Estimates from a network trained on simulations.

Ca2 O4 Zr1(110) (I-42d, tetragonal) by ML-r2SCAN meta-GGA → surface energy 1.05 J/m2
Au3 Ba4 Pd1(100) (Pmm2, orthorhombic) by ML-r2SCAN meta-GGA → surface energy 0.50 J/m2